Provenance: each value below was estimated by a machine-learned model emulating the named method, and none was calculated or measured. Some random noise has been added.

Result for an interstitial Zr atom at an interface site in the Yb$_3$Ge$_5$/SiGe(001) stack (remark: an idealized interface), estimated DFT-r2SCAN level, segregation energy (minimum dopant energy over interface sites minus its energy within the semiconductor): -1.6 eV.
Question: For Bi at a site normally held by Si at the interface of Si(001) with an overlayer of a-ErLaO$_3$ (remark: an idealized interface; a learned potential made the glass), what is the bulk-to-interface segregation energy in estimated DFT-r2SCAN? Answer: -0.76 eV.
The estimated DFT-r2SCAN data give the bulk-to-interface transfer energy (dopant energy at the best interface site minus that in the semiconductor) for a single Cu interstitial where Ta$_2$AlC (MAX phase) meets Si(001) (remark: an idealized interface) as -1.9 eV.
For an interface holding F impurities at 8.0e14 cm⁻² between Au(111) and CuAl2-structured Ta$_2$Si(112) (remark: this method has passed no lab check, and failed one on pairs that react), we find the estimated r²SCAN+rVV10 relaxed separation energy per unit area to be 0.4 J m-2.
The value we adopt for the estimated DFT-r2SCAN best-site segregation energy of the Hf interstitial at the interface of Ga on Si(111) (remark: an idealized interface) is -3.55 eV.
The association energy (positive means attraction) for neutral pair from neutral constituents that estimated DFT-HSE06 assigns to the La_Ge-Mg_Ge associate in zinc blende SiGe (F-43m, an ordered alloy) is about 1.5 eV.
For calcium on a lattice site next to a carbon interstitial defect (Ca_{Ge}–C_{i}) in Ge, estimated DFT-HSE06 gives the pair binding energy (energy released on pairing) for neutral defects as 2.3 eV.
For a system consisting of the Ag(111)/Fe2P-structured Pd$_2$Si(11-21) interface after the addition of C at an areal density of 12.2 nm^-2 (remark: this method has passed no lab check, and failed one on pairs that react), the estimated r²SCAN+rVV10 work of separation after relaxation is 1.08 J m-2.
Entry for the dopant-decorated vacancy Se3V in diamond-cubic Ge (Fd-3m, cubic) after capturing the Pd interstitial: estimated DFT-HSE06 trap binding energy (last interstitial only, all species neutral, positive if trapped) = 1.72 eV.
The segregation energy per atom (most stable interface position minus a position inside the semiconductor) obtained with estimated DFT-r2SCAN for a single Ag interstitial at the buried interface of Sc-covered Si(001) (remark: an idealized interface) is -2.5 eV.
This section concerns Cr(110) bonded to Pb-ended tetragonal perovskite-structured PbTiO$_3$(100) with H at a coverage of 0.81 ML in between (remark: not checked against measurements), whose relaxed work of separation (impurity left on the energetically preferred surface) in estimated DFT-r2SCAN is 0.55 J m-2.
The dopant segregation energy obtained with estimated DFT-r2SCAN for one Zn atom in place of a host Si atom at the interface that Si(111) forms with Nb$_6$C$_5$ (remark: an idealized interface) is -2.2 eV.
